Estimates for ideal, clean interfaces

Pnma SrRuO3(010) with a P4/mmm MnPt(001) overlayer
functional: ML-predicted r²SCAN+rVV10
work of separation: 4.89 J/m2

Pnma CuSbS2(001) with a C2/m In2Si2O7(010) overlayer
functional: ML-predicted r²SCAN+rVV10
work of separation: 0.89 J/m2

R-3m As(0001) on P6222 TaGe2(0001)
functional: ML-predicted r²SCAN+rVV10
work of separation: 1.15 J/m2

Fm-3m Ag(111) with a Cmcm SrSn(001) overlayer
functional: ML-predicted r²SCAN+rVV10
work of separation: 1.29 J/m2

P-3m1 CaMg2Bi2(0001) with a R-3m TlBiTe2(0001) overlayer
functional: ML-predicted r²SCAN+rVV10
work of separation: 0.6 J/m2

I4/mmm La2BiO2(101) with a Fm-3m Rh(100) overlayer
functional: ML-predicted r²SCAN+rVV10
work of separation: 2.46 J/m2

F-43m InP(110) with a R3m InSe(0001) overlayer
functional: ML-predicted r²SCAN+rVV10
work of separation: 0.2 J/m2

Fm-3m CeO2(111) on Fm-3m BaO(100)
functional: ML-predicted r²SCAN+rVV10
work of separation: 0.56 J/m2

I41/a BaWO4(112) with a Fm-3m MgSe(100) overlayer
functional: ML-predicted r²SCAN+rVV10
work of separation: 0.73 J/m2

Fm-3m Na2S(110) on I-42d CuAlSe2(110)
functional: ML-predicted r²SCAN+rVV10
work of separation: 0.77 J/m2

R-3m CuGaO2(11-20) with a C2/m Nb2Se(001) overlayer
functional: ML-predicted r²SCAN+rVV10
remark: this method failed a lab check: work of separation
work of separation: 1.01 J/m2

Fm-3m NaF(100) with a P2/c ScTaO4(11-1) overlayer
functional: ML-predicted r²SCAN+rVV10
work of separation: 0.48 J/m2

Pnnm OsSb2(110) with an Im-3m Na(100) overlayer
functional: ML-predicted r²SCAN+rVV10
remark: this method failed a lab check: work of separation
work of separation: 1.18 J/m2

I4mm Pb2ZrTiO6(100) [perovskite (110)] with an I-42d CuGaS2(101) overlayer
functional: ML-predicted r²SCAN+rVV10
work of separation: 0.95 J/m2

Pnma Pt2Ge3(001) with a P4/mmm CuAu(110) overlayer
functional: ML-predicted r²SCAN+rVV10
work of separation: 2.32 J/m2

P4/mbm Hf3Si2(110) with a P4132 Nb3Al2C(110) overlayer
functional: ML-predicted r²SCAN+rVV10
work of separation: 4.45 J/m2

Fd-3m LaRh2(110) on I4/mmm NbPd3(112)
functional: ML-predicted r²SCAN+rVV10
work of separation: 3.39 J/m2

Pbcn V2C(111) with a Fm-3m ScSe(100) overlayer
functional: ML-predicted r²SCAN+rVV10
work of separation: 2.56 J/m2

F-43m GaSb(110) with a Fm-3m Pd(110) overlayer
functional: ML-predicted r²SCAN+rVV10
remark: this method failed a lab check: work of separation
work of separation: 2.88 J/m2

I4/mmm Pa(101) with a P63/mcm Ti5Si3(0001) overlayer
functional: ML-predicted r²SCAN+rVV10
work of separation: 3.41 J/m2

R-3m Ba3V2O8(0001) with an I4/mmm VNi3(112) overlayer
functional: ML-predicted r²SCAN+rVV10
remark: this method failed a lab check: work of separation
work of separation: 0.91 J/m2

P63/mmc YCuO2(11-22) with a Pna21 CdP2(100) overlayer
functional: ML-predicted r²SCAN+rVV10
work of separation: 0.78 J/m2

Pm-3m TiRu(111) on R-3m Sb(01-15)
functional: ML-predicted r²SCAN+rVV10
work of separation: 3.67 J/m2

Cmcm LaRh(010) with a Fd-3m LuIr2(110) overlayer
functional: ML-predicted r²SCAN+rVV10
work of separation: 3.16 J/m2